Machine-learning estimates, not calculations

* RbTmO2(0001) covered by hexagonal BN(0001): estimated r2SCAN+rVV10 work of separation 0.21 J/m²
* Re(10-10) covered by WSi2(001): estimated r2SCAN+rVV10 work of separation 4.97 J/m²
* Ir3Ge7(100) covered by Rh2P(100): estimated r2SCAN+rVV10 work of separation 4.04 J/m²
* RbLuSe2(10-14) covered by Pt2Si(100): estimated r2SCAN+rVV10 (remark: this method failed a lab check: work of separation) work of separation 1.01 J/m²